Estimates for ideal, clean interfaces

[ML-r2SCAN+rVV10] HfW2(111) on top of LaCd(111): work of separation per unit area = 3.8 J/m2
[ML-r2SCAN+rVV10] Ag2SiS3(10-1) on top of InBr(110): work of separation per unit area = 0.3 J/m2
[ML-r2SCAN+rVV10] Ca2Ga2O5(010) on top of Ta3N5(001): work of separation per unit area = 2.1 J/m2
[ML-r2SCAN+rVV10] YCu5(11-21) on top of FeNi3(111): work of separation per unit area = 3.5 J/m2
[ML-r2SCAN+rVV10] Fm-3m La(111) on R3m Sb2TeSe2(0001) (remark: this method failed a lab check: work of separation): work of separation per unit area = 1.9 J/m2
[ML-r2SCAN+rVV10] AlGaAs2(100) [zincblende (110)] on top of MoO3(100): work of separation per unit area = 1.2 J/m2
[ML-r2SCAN+rVV10] MgPd(111) on top of HfSi(001): work of separation per unit area = 3 J/m2
[ML-r2SCAN+rVV10] R-3m Pt3Te4(0001) on I4/mmm Sr4P2O(110) (remark: this method failed a lab check: work of separation): work of separation per unit area = 0.6 J/m2
[ML-r2SCAN+rVV10] Cmcm TiSi2(010) on Cmcm CaAg(111): work of separation per unit area = 1.9 J/m2
[ML-r2SCAN+rVV10] PtCoO2(0001) on top of BeSiN2(100) (remark: this method failed a lab check: work of separation): work of separation per unit area = 4.7 J/m2
[ML-r2SCAN+rVV10] RuAl(110) on top of TaGe2(10-10): work of separation per unit area = 3.5 J/m2
[ML-r2SCAN+rVV10] Y(0001) on a rock salt-structured TiC(001) substrate (remark: this method has passed no lab check, and failed one on pairs that react): interface separation energy = 2.7 J/m2
[ML-r2SCAN+rVV10] P-6m2 MoC(10-10) on Fm-3m NiSi2(110): work of separation per unit area = 3.3 J/m2
[ML-r2SCAN+rVV10] R-3c InBO3(10-14) on P2/c MgWO4(110): work of separation per unit area = 1.3 J/m2
[ML-r2SCAN+rVV10] TiGa3(101) on top of BaGeO3(001) (remark: this method failed a lab check: work of separation): work of separation per unit area = 0.8 J/m2
[ML-r2SCAN+rVV10] Zr2InN(0001) on top of Sr2Nb5O9(001): work of separation per unit area = 2.6 J/m2
[ML-r2SCAN+rVV10] Fe4N(110) on top of AgI(110) (remark: this method failed a lab check: work of separation): work of separation per unit area = 1.4 J/m2
[ML-r2SCAN+rVV10] P4/mmm MnGa(001) on Pm-3m TaIr3(111): work of separation per unit area = 4.7 J/m2
[ML-r2SCAN+rVV10] TiW(100) [bcc (100)] on top of Ca2AsI(10-14) (remark: this method failed a lab check: work of separation): work of separation per unit area = 1.3 J/m2
[ML-r2SCAN+rVV10] Cd(10-10) on top of CaTi2O4(001): work of separation per unit area = 1.2 J/m2
[ML-r2SCAN+rVV10] Ir2Si(100) on top of Ta2B(101): work of separation per unit area = 6.4 J/m2
[ML-r2SCAN+rVV10] LiPb(11-20) on top of FeSe2(010) (remark: this method failed a lab check: work of separation): work of separation per unit area = 1 J/m2
[ML-r2SCAN+rVV10] YSi(010) on top of BaTe2(100) (remark: this method failed a lab check: work of separation): work of separation per unit area = 1.5 J/m2
[ML-r2SCAN+rVV10] P6/mmm SrAg5(11-21) on P63/mmc Ho(0001): work of separation per unit area = 2.4 J/m2